ML-r²SCAN gives Zr₄MgTa (space group Imm2) an E_coh per atom of 5.29 eV/atom.

ML-r2SCAN+rVV10 gives BiCd₂P₄ (space group R-3m) an E_coh per atom of 2.75 eV/atom.